Approximate values from a learned model for possibly hypothetical materials (not calculations):

ML-r²SCAN+rVV10 run on Ga2SbSe4 [P4/nnc] finished: incompressibility = 27.7 GPa